Surrogate-model predictions for real and hypothetical materials (not calculations).

Crystal  Space group  Method  Resistivity ρ at 300 K [uOhm cm]
tetragonal Rh4Pd2In2C  No. 107  ML-r²SCAN  28.6
BaRh5P3  Cmcm  ML-r²SCAN  96
trigonal Rh2VO6  No. 150  ML-PBEsol  104
orthorhombic Co2MnN3  No. 44  ML-PBEsol  36.4